Machine-learning estimates, not calculations

Task: estimate the estimated HSE06 hybrid DFT result for the complex formed by a Sc substitutional on Ga and a Zr substitutional on Ga in wurtzite GaN (P6₃mc).
Answer: binding energy (positive if they attract) (Fermi level at mid-gap) 0.09 eV

Q: What does ML-estimated HSE06 hybrid DFT give for the complex formed by an Ag substitutional on Si and a Be substitutional on Si in 4H-CSi?
A: The binding energy (positive if they attract) (Ag_Si(-1) + Be_Si(-1) → Ag_Si–Be_Si(-2)) is 0.4 eV.

Task: estimate the ML-HSE06 hybrid DFT result for the complex formed by an Al substitutional on Ge and a S substitutional on O in hexagonal GeO₂.
Answer: binding energy (positive if they attract) (Al_Ge(-1) + S_O(+1) → Al_Ge–S_O(0)) 1.32 eV

Task: estimate the ML-HSE06 hybrid DFT result for Zn on Si's site next to interstitial Fe in diamond cubic Si (Fd-3m) (remark: shallow levels aren't counted).
Answer: transition level below conduction band (0/-1) 0.51 eV